Y6MoO12 in R-3
functional: ML-DFT-r2SCAN
mean lattice thermal conductivity with one isotope of each element at 300 K by the Boltzmann equation in r2SCAN: 4 W/(m K)

α-Ti3AlC2(0001)/rhombohedral Sb2Te3(0001)
functional: ML-r²SCAN+rVV10
remark: this method failed a lab check
work of separation: 2.5 J/m²